Formula & Symmetry & Method & ω$_p$ [eV] \\
\hline
TiMnVSe$_4$ & Pmm2 & ML-DFT (r2SCAN) & 0.71 \\
SrFLa$_2$Pt & P4/mmm & ML-DFT (r2SCAN) & 3.46 \\
BaSrMgPd & R3m & ML-r²SCAN+rVV10 & 2.69 \\
Ca$_8$CuPd$_{13}$Rh$_2$ & P$\bar{4}$2m & ML-r²SCAN+rVV10 & 2.92 \\
ZrFe3GeP3 & P-4m2 & ML-DFT (r2SCAN) & 2.62 \\
LiBe$_7$Sn$_8$As$_{16}$ & I$\bar{4}$ & ML-DFT (r2SCAN) & 2.15 \\
SrPdSn6 & Amm2 & ML-DFT (r2SCAN) & 4.71 \\
Ta$_9$Cu$_2$Ni$_4$Rh$_9$ & Pmmm & ML-DFT (r2SCAN) & 3.33 \\
Mg$_2$Co$_6$C & Fm$\bar{3}$m & ML-DFT (r2SCAN) & 2.80 \\
YHfZrTaGa & P-62m & ML-DFT (r2SCAN) & 2.88 \\
Cu$_5$Ag & R32 & ML-DFT (r2SCAN) & 8.24 \\
CrMn$_3$Co$_{12}$ & P4/mmm & ML-DFT (r2SCAN) & 4.10 \\
Zr$_2$Ga & I4/mmm & ML-DFT (r2SCAN) & 4.32 \\
Ba$_4$Pd$_2$Cu & Cm & ML-DFT (r2SCAN) & 1.97 \\
Cu$_8$AlS$_2$ & C2/m & ML-DFT (r2SCAN) & 4.09 \\
MgAl$_2$ & Cm & ML-DFT (r2SCAN) & 8.11 \\